Calculated results with some random noise added

| Crystal | Symmetry | Case | Method | Remark | Result |
|---|---|---|---|---|---|
| monoclinic HfO2 | P21/c | C on O's site next to interstitial Cu | approximate HSE06 | C_O–Cu_i(+5) may not be converged; the host may rearrange around C_O–Cu_i(+4); a level of C_O–Cu_i may be missing | charge-state transition level (5+/4+) referenced to the VBM 2.22 eV |
| sapphire (alumina) | - | V_Al–Mg_Al complex | approximate HSE06 | Mg_Al–v_Al(0) can rearrange into a lower defect; Mg_Al–v_Al can rearrange into a lower defect | charge-state transition level (0/-) referenced to the VBM 1.26 eV |
| 4H-silicon carbide | - | complex formed by a vanadium dopant on a silicon site and a silicon-on-carbon antisite defect | approximate HSE06 | - | charge-state transition level (2+/+) referenced to the VBM 0.81 eV |